Neural-network predictions for possibly hypothetical materials (not calculations)

Sc2BiO in P4/nmm was studied in ML-DFT-r2SCAN, where its shear modulus equals 40.2 GPa.